Formula, Space group, System, Theory, Surface energy [J/m2]
(111) cubic Zn₂SnCd surface, Fm3̄m, -, ML-DFT (r2SCAN), 0.3
CoWTlO6, P312, (11-20) surface, ML-DFT (r2SCAN), 1.1
(101̄0) trigonal Sc₄GeTe₄ surface, P3̄m1, -, ML-DFT (r2SCAN), 0.5
NaHgTaS4, I-4, (120) surface, ML-r²SCAN+rVV10, 0.3
(015) orthorhombic Si₄B₂Ir₃Pd₂Au₈ surface, Imm2, -, ML-DFT (r2SCAN), 1.2
(011̄2) rhombohedral AlAu₃₁S₁₆ surface, R3̄m, -, ML-DFT (r2SCAN), 0.4
(101) monoclinic GdLiGe₂N₄ surface, Pc, -, ML-DFT (r2SCAN), 1.6
Mg5Pt4Ge, P4/mmm, (001) surface, ML-DFT (r2SCAN), 0.9
(100) tetragonal Rh₄Fe₃Si surface, I4/mmm, -, ML-DFT (r2SCAN), 2.1
(112̄0) hexagonal CoSc₂F₃ surface, P6₃/mmc, -, ML-DFT (r2SCAN), 0.5
(111̄) monoclinic Sc₂PbSi₂Se₈ surface, Cc, -, ML-r²SCAN+rVV10, 0.4
NiCr2Te4, C2/m, (30-1) surface, ML-DFT (r2SCAN), 0.4